Estimated by a model fitted to DFT

| crystal | symmetry | system | functional | remark | result |
|---|---|---|---|---|---|
| β-Ga2O3 | - | Ga vacancy in the first coordination shell of a vacancy on the Ga sublattice | ML-estimated HSE06 | shallow levels aren't counted | ε(-2/-3) referenced to the valence band edge 2.48 eV |
| 3C-SiC | - | Mn substituting Si and migrating via a Si vacancy with charge +2 | ML-estimated r2SCAN | - | hopping barrier for long-range diffusion 5.79 eV |
| ZrSiO4 | I41/amd | interstitial Fe adjacent to an interstitial K atom | ML-estimated HSE06 | - | binding energy for E_F pinned at mid-gap -0.23 eV |
| monoclinic HfO2 | - | Se on O's site next to Sn on Hf's site | ML-HSE06 | shallow levels aren't counted | +2/0 thermodynamic level (from VBM) 1.71 eV |
| crystalline InGaZnO4, with Ga and Zn ordered in rows | - | Be_In-Na_In pair | surrogate HSE06 | - | reaction energy gain for Be_In(-1) + Na_In(-1) → Be_In–Na_In(-2) 0.36 eV |
| zinc-blende BAs | - | C atom occupying an As site next to S at an As site | ML-predicted HSE06 | - | association energy for C_As(-1) + S_As(+1) → C_As–S_As(0) 0.6 eV |
| wurtzite BeO | P63mc | Ge on Be's site next to N on O's site | ML-predicted HSE06 | shallow levels aren't counted | -1/-3 level relative to the VBM 8.81 eV |
| β-Si3N4 | - | substitutional Zr on the Si sublattice next to a H atom at an interstitial site | estimated HSE06 | - | complex binding energy, Zr_Si(-2) + H_i(-1) → Zr_Si–H_i(-3) -0.15 eV |
| quartz-type GeO2 | - | Fe_Ge substitutional defect as a nearest neighbour of W at a site normally held by Ge | estimated HSE06 | - | stabilization energy of the pair in Fe_Ge(0) + W_Ge(+1) → Fe_Ge–W_Ge(+1) 1.4 eV |
| θ-Al2O3 | - | C on Al's site next to a vacancy of O | estimated HSE06 | - | reaction energy gain for C_Al(+1) + v_O(0) → C_Al–v_O(+1) 1.47 eV |
| monoclinic ZrO2 | - | one Cu atom in place of a host Zr atom with a single Ga atom replacing Zr as its nearest neighbour | estimated HSE06 | - | binding energy for E_F pinned at the conduction band's bottom -0.12 eV |
| orthorhombic Si2N2O | - | W replacing a Si atom paired with a N_i interstitial | surrogate HSE06 | - | complex binding energy with E_F at mid-gap 2.33 eV |
| AlN | - | +1 state of Te_int, wurtzite | surrogate r2SCAN | - | migration barrier 1.42 eV |
| 3C-GaP | - | nearest-neighbor pair of a Cl_i interstitial and a N atom occupying a P site | ML-HSE06 | - | binding energy of the -1 complex 0.55 eV |
| InP | - | interstitial Ge atom, q = +4, zinc-blende | surrogate r2SCAN | - | diffusion barrier 1.95 eV |
| wurtzite ZnO | - | Be_Zn-F_O complex | surrogate HSE06 | - | neutral binding energy 0.21 eV |
| bixbyite Y2O3 | - | F_O substitutional defect and Ga substituting for O on neighbouring sites | ML-HSE06 | - | complex binding energy, F_O(+1) + Ga_O(+1) → F_O–Ga_O(+2) 0.18 eV |
| h-BN | P63/mmc | La on the B site beside La replacing a B atom | ML-predicted HSE06 | - | energy gain upon La_B(+1) + La_B(+2) → La_B–La_B(+3) 0.77 eV |
| GaSb | F-43m | interstitially diffusing Zr carrying total charge 0, zinc-blende | ML-predicted r2SCAN | - | activation energy for migration 1.34 eV |
| silicon | - | complex of a Pd atom occupying a Si site and a Se_Si substitution | ML-predicted HSE06 | shallow levels aren't counted | position of the +1/0 level above the VBM 0.71 eV |
| diamond-cubic Ge | Fd-3m | interstitial copper beside carbon on the germanium site | estimated HSE06 | - | binding energy with pair and constituents neutral 0.03 eV |
| GaN | - | +5 state of diffusing Bi interstitials, wurtzite | ML-estimated r2SCAN | - | migration energy 2.18 eV |
| α-quartz SiO2 | P3221 | carbon atom occupying a silicon site paired with substitutional strontium on the silicon sublattice | ML-predicted HSE06 | shallow levels aren't counted | E_C − ε(+1/0) 6.41 eV |
| rhombohedral LiTaO3 | - | +2 state of S_int | surrogate HSE06 | - | migration barrier 1.35 eV |
| YOF | - | As interstitial with charge +3, rhombohedral | estimated r2SCAN | - | migration barrier 1.8 eV |
| zinc-blende GaAs | F-43m | fluorine replacing an arsenic atom paired with interstitial chromium | ML-HSE06 | - | binding energy (attraction positive) for F_As(-2) + Cr_i(0) → F_As–Cr_i(-2) 1.32 eV |
| HfZrO4 | Pc | Fe_Hf substitutional defect adjacent to Ti at a site normally held by Hf, an ordered alloy | surrogate HSE06 | shallow levels aren't counted | E(+3/+2) − E_VBM 0.32 eV |
| C54 TiSi2 | - | Li on Si moving with a neighbouring V_Si | ML-estimated r2SCAN | - | long-range migration barrier 1.16 eV |
| MgO | Fm-3m | Ge_Mg-H_i complex | surrogate HSE06 | shallow levels aren't counted | +3/+1 thermodynamic level (from VBM) 3.27 eV |
| zinc-blende CdTe | - | nearest-neighbour configuration of a vacancy left by a missing Cd atom and a single O atom replacing Te | ML-HSE06 | shallow levels aren't counted | E(0/-2) − E_VBM 0.6 eV |
| bixbyite In2O3 | Ia-3 | N_O-Nb_In pair | ML-predicted HSE06 | - | binding energy of the pair in charge state +1 1.33 eV |